RhAlAs (space group P21/m), (100) surface by an ML model of the study of adsorption in HSE06+D4 (starting from r2SCAN's structures) -> adsorption energy of H by HSE06+D4 -0.26 eV
orthorhombic Sr2PtSi3 (space group Fmmm), (111) slab by ML-RPBE -> adsorption energy of OOH by RPBE 2.19 eV
tetragonal LaZn2Pd2 (space group I4/mmm), (112) slab by ML-RPBE -> adsorption energy of H by RPBE -0.15 eV
orthorhombic Ba2CaMgSi2 (space group Pmc2_1), (110) slab by an ML model of the study of adsorption in HSE06+D4 (starting from r2SCAN's structures) -> adsorption energy of O by HSE06+D4 -1.93 eV
orthorhombic La3CuO7 (space group C222_1), (011) slab by an ML model of the study of adsorption in HSE06 (starting from r2SCAN's structures) -> adsorption energy of OH by HSE06 0.83 eV
orthorhombic SrCuCrS3 (space group Cmcm), (110) slab by ML-RPBE -> adsorption energy of H by RPBE 0.28 eV
orthorhombic ScTa4C6 (space group Cmcm), (130) slab by ML-r2SCAN meta-GGA -> adsorption energy of F by r2SCAN -1.23 eV
orthorhombic Ag14ZnAl (space group Amm2), (124) slab by an ML model of the study of adsorption in HSE06 (starting from r2SCAN+rVV10's structures) -> adsorption energy of HCOO by HSE06 -1.48 eV